Surrogate-model predictions

Formula  Symmetry  System  Functional  Remark  Result
diamond cubic Si  Fd-3m  interstitial Fe next to interstitial Fe  estimated HSE06  -  binding energy (positive if they attract) (between neutral defects) 0.35 eV
α-Al2O3  R-3c, rhombohedral  complex formed by Ti incorporated on the Al sublattice and a F interstitial defect  ML-HSE06  -  binding energy (positive if they attract) (between neutral defects) 3.3 eV
YOF  R-3m  S migration by the interstitial mechanism, rhombohedral, charge +2  ML-predicted r2SCAN  -  migration barrier 1.51 eV
bromellite (BeO)  -  complex formed by Sc incorporated on the Be sublattice and an O-site vacancy  ML-predicted HSE06  shallow levels aren't counted  transition level above valence band (-1/-2) 8.04 eV
In2O3  Ia-3, cubic  migration of the Ag interstitial, bixbyite, doubly positive  surrogate r2SCAN  -  migration barrier 0.78 eV
HfO2  Pca21  Ta on Hf's site next to interstitial Na  estimated HSE06  shallow levels aren't counted  transition level above valence band (+2/+1) 4.46 eV
wurtzite ZnO  P6_3mc, hexagonal  complex formed by Sc incorporated on the Zn sublattice and Zr incorporated on the Zn sublattice  surrogate HSE06  -  binding energy (positive if they attract) (Sc_Zn(+1) + Zr_Zn(+2) → Sc_Zn–Zr_Zn(+3)) -0.84 eV
beta-Ga2O3  -  complex formed by As incorporated on the O sublattice and Si incorporated on the Ga sublattice  surrogate HSE06  -  binding energy (positive if they attract) (As_O(0) + Si_Ga(+1) → As_O–Si_Ga(+1)) -0.05 eV